According to ML-r2SCAN+rVV10, amorphous silicon zirconium aluminum boron oxide (Si0.48Zr0.23Al0.21B0.08O1.855) (remark: a learned potential made the glass) has a density of 3.06 g/cm³. At the ML-HSE level, the Fe2Tm2S5(131) surface [Cmc2_1, no. 36] (from the bulk band edges) (remark: 4f levels left out) shows an ionization potential of 5.64 eV. At the ML model of the study of adsorption in HSE06+D4 (starting from r2SCAN's structures) level, the AgRhY(11-20) surface [P6_3/mmc, no. 194] shows an adsorption energy of H by HSE06+D4 of -0.88 eV. According to ML-r²SCAN, the MgAgSbO4(110) surface [Pnma, no. 62] (from the bulk band edges) has an ionization potential of 6.32 eV. According to ML-r²SCAN, the Tb2RbAsTe2(0001) surface [P-3m1, no. 164] (from the bulk band edges) (remark: 4f levels left out) has an ionization potential of 1.72 eV. At the ML-r²SCAN level, UGaNiAsRu [P2/m, no. 10] shows a plasma frequency of 2.04 eV. According to ML-r²SCAN, In2AsP(110) contacted by YPt3 has an interface energy of 0.16 J/m². According to ML-r²SCAN, Li2Pd2O5 [Ccc2] has a predicted band gap of 1.14 eV. At the ML-r2SCAN+U+rVV10 level, Mo3W3K4O20 [I4_1/amd, no. 141] shows a shear modulus of 20.4 GPa. At the ML-r2SCAN+rVV10 level, the In2AgI3(21-32) surface [P-3m1, no. 164] shows an ionization potential of 5.11 eV. According to ML-r2SCAN+rVV10, amorphous aluminum silicon tantalum oxide (Al0.52Si0.4Ta0.08O1.78) (remark: a learned potential made the glass) has a Young's modulus of 97 GPa. At the ML-r2SCAN+rVV10 level, N14H10O6S [P2_1/m, no. 11] shows a mean electron mass of 11.4 electron masses. According to ML-r2SCAN with HSE06 band edges, antisite Ga on the As sublattice in ordered In0.5Ga0.5As [P4_2/mcm, no. 132] (remark: further charges may be stable) has a transition level above valence band (+1/0) of 0.20 eV. At the ML-r²SCAN level, Ga2TiSc12N7 [Pmmn, no. 59] shows a resistivity at 300 K of 52 μΩ cm. At the ML-r2SCAN, quasi-harmonic to first order level, Ca4Sb2O9 [P-3c1, no. 165] shows a mean linear thermal expansion at 300 K by r2SCAN of 7.6 10⁻⁶/K. At the ML-r2SCAN+rVV10 level, orthorhombic palladium monosilicide (011)/orthorhombic zinc silicon nitride (010) (remark: this method failed a lab check) shows a work of separation of 2.14 J/m². At the ML-HSE level, Ti3Zn2O8 [Cmc2_1, no. 36] shows a predicted band gap of 4.12 eV. According to ML-r2SCAN+rVV10, amorphous titanium zirconium tantalum oxide (Ti0.53Zr0.43Ta0.04O2.02) (remark: a learned potential made the glass) has a Young's modulus of 130 GPa. According to ML-r2SCAN+rVV10 with HSE06 band edges, the hexagonal hafnium(10-11)/orthorhombic lead zirconate (001) contact (remark: this method failed a lab check) has an electron barrier of 0.23 eV. According to ML-r²SCAN, Zr2Au2Pd [P4/mbm] has a plasma frequency of 3.50 eV. At the ML-r²SCAN level, GaNi14Fe [Amm2, no. 38] shows a plasma frequency of 4.94 eV. According to ML-r2SCAN+rVV10, C12H24CuN10O8 [P-1] has a predicted band gap of 1.76 eV. According to ML-HSE, NaYZnWO6 [P21] has a predicted band gap of 4.84 eV. At the ML-r²SCAN level, Sc3YS4 [Cmmm, no. 65] shows a predicted band gap of 0.00 eV.